{"formula": "Ag2 Cd1 Ge1 S2 Se2", "sg": "C2", "case": "indium substitutional on cadmium (In(Cd))", "xc": "ML-r2SCAN with HSE06 band edges", "remark": "further charges may be stable", "transition level above valence band (+1/0) [eV]": 1.26}
{"formula": "CsScS₂ (cesium scandium sulfide)", "sg": "C2/c", "case": "antisite scandium on the sulfur sublattice (Sc(S))", "xc": "ML-HSE06 hybrid DFT", "remark": "further charges may be stable", "transition level above valence band (+1/0) [eV]": 2.65}
{"formula": "LiMnSe₂ (lithium manganese selenide)", "sg": "Pnnm", "xc": "ML-r2SCANh", "formation energy [eV/atom]": -1.05}
{"formula": "crystalline Zr3Al on amorphous Al2O3 with 2 O/nm² between them", "xc": "ML-r2SCAN meta-GGA", "remark": "a learned potential made the glass", "unrelaxed work of separation [J/m²]": 3.12}
{"formula": "Li5CrO4", "sg": "P2/m", "xc": "ML-r2SCAN+U", "formation energy [eV/atom]": -2.18}
{"formula": "Pb₄Ti₂V₂O₁₃ (lead titanium vanadium oxide)", "sg": "P1", "xc": "ML-r2SCAN+rVV10", "shear modulus [GPa]": 38.6}
{"formula": "amorphous Ta27Nb26Hf24Ti23 oxide", "xc": "ML-r2SCAN meta-GGA", "remark": "a learned potential made the glass", "static dielectric constant": 21.1}
{"formula": "Rb2 S2 Se2 W1", "sg": "Pnma", "xc": "ML-HSE06 hybrid DFT", "predicted band gap [eV]": 2.38}
{"formula": "LiSrTiF₆ (lithium strontium titanium fluoride)", "sg": "Cc", "case": "(010) surface plane, from the bulk band edges", "xc": "ML-HSE06 hybrid DFT", "ionization potential [eV]": 5.60}
{"formula": "As", "sg": "Im-3m", "case": "dilute Ta solute", "xc": "ML-r2SCAN meta-GGA", "heat of solution from its element [eV]": -0.08}
{"formula": "monolayer h-BN on 1T-TaS2", "xc": "ML-r2SCAN+rVV10 with HSE06 band edges", "remark": "this method failed a lab check", "electron barrier [eV]": 3.93}
{"formula": "CuSc₂Te₄ (copper scandium telluride)", "sg": "Fd3̄m", "case": "(100) surface plane", "xc": "an ML model of the study of adsorption in HSE06 (starting from r2SCAN's structures)", "adsorption energy of H by HSE06 [eV]": 0.10}
{"formula": "a-SiO₂/a-HfO₂ heterostructure with a ternary oxide interlayer of 75 cation% Ag and 25 cation% Rb", "xc": "ML-r2SCAN meta-GGA", "remark": "a learned potential made the glass; this method failed a lab check; the HfO2 is largely crystalline", "threshold shift [V]": -1.287}
{"formula": "Ba1 Bi1 Co1 P2 Ti1(010) surface", "sg": "Cc", "case": "from the bulk band edges", "xc": "ML-r2SCAN meta-GGA", "ionization potential [eV]": 3.75}
{"formula": "Ba1 Cl1 I1(001) surface", "sg": "Pnma", "case": "from the bulk band edges", "xc": "ML-HSE06 hybrid DFT", "ionization potential [eV]": 6.46}
{"formula": "Ge1 O4 Si1", "sg": "P3₁21", "case": "chlorine substitutional on oxygen (Cl(O))", "xc": "ML-r2SCAN with HSE06 band edges", "remark": "further charges may be stable", "transition level above valence band (0/-1) [eV]": 4.87}
{"formula": "1L MoSi₂N₄ supported on Sn(100)", "xc": "ML-r2SCAN+rVV10", "unrelaxed work of separation [J/m²]": 0.32}
{"formula": "Ta(110)–LaGaO₃(120) (orthorhombic perovskite type) interface", "xc": "ML-r2SCAN+rVV10 with HSE06 band edges", "electron barrier [eV]": 1.73}
{"formula": "tetragonal Nb₃Si₂(110) contact on tetragonal HgCdTe₂(100) [zincblende (110)]", "xc": "ML-r2SCAN+rVV10 with HSE06 band edges", "remark": "this method failed a lab check", "electron barrier [eV]": -0.39}
{"formula": "GaAs(110) covered by LaPt₂", "xc": "ML-r2SCAN with HSE06 band edges", "remark": "this method failed a lab check", "electron barrier [eV]": 0.62}
{"formula": "PCl7", "sg": "Pnma", "case": "(111) surface, from the bulk band edges", "xc": "ML-HSE06 hybrid DFT", "ionization potential [eV]": 7.65}
{"formula": "glassy La₂O₃–Nb₂O₅–HfO₂ (50.4 mol% La₂O₃, 20.5 mol% Nb₂O₅, 29.1 mol% HfO₂)", "xc": "ML-r2SCAN meta-GGA", "remark": "a learned potential made the glass", "static dielectric constant": 23.6}
{"formula": "Sm23Ni4Pt7", "sg": "P63mc", "case": "(0001) surface", "xc": "ML-r2SCAN meta-GGA", "surface energy [J/m2]": 1.03}
{"formula": "amorphous Co74P11Si15", "xc": "ML-r2SCAN meta-GGA", "remark": "a learned potential made the glass; the modulus is about 15% above a fully relaxed glass's", "Young's modulus [GPa]": 173}